Calculated results with some random noise added

monoclinic ZrO2, complex of interstitial F and a F_i interstitial by approximate HSE06 (remark: F_i can rearrange into a lower defect) -> complex binding energy, F_i(-1) + F_i(-1) → F_i–F_i(-2) -0.36 eV
HfZrO4 [Pc], nearest-neighbor pair of Al on the Hf site and Al at a Hf site, an ordered alloy by approximate HSE06 -> fixed-charge binding energy for Al_Hf(-1) + Al_Hf(-1) → Al_Hf–Al_Hf(-2) -0.31 eV